Estimated by a model fitted to DFT

| Crystal | Case | Theory | Result |
|---|---|---|---|
| monoclinic Ga2O3 | Mo_Ga-P_Ga complex | ML-predicted HSE06 | binding energy (positive if they attract) (Fermi level at mid-gap) -0.51 eV |
| 4H-SiC | Ti occupying one Si site next to Ti substituting for Si | ML-estimated HSE06 | neutral complex dissociation energy 0.11 eV |